These calculated values have been blurred a little, so none is exact.

The approximate DFT (r2SCAN) prediction for the rigid work of separation of a crystalline W3MoN4/ZrO2 stack (remark: a learned potential made the glass) is about 2.29 J m-2.
Checked the approximate r2SCAN+rVV10 with HSE06 band edges E_c − E_F at the interface for Pd(111) on HfO2(101) (tetragonal zirconia structure) and got 3.24 eV.
Within the approximate DFT (r2SCAN) approximation, the energy at the top of the highest solute-atom jump for diffusion of the Ge_{Sc}-Va_{Sc} complex in bixbyite scandium oxide (doubly negative) takes the value about 2.39 eV.
System: N on O's site next to Sr on La's site in hexagonal La2O3 (P-3m1) (remark: N_O–Sr_La(+6) may not be converged; the host may rearrange around N_O(+7); N_O(+7) may not be converged; the host may rearrange around Sr_La(+1)); functional: approximate hybrid DFT (HSE06); binding energy E_b (> 0 is attractive) for Fermi level at the host's own trapped hole's level: about 0.91 eV.
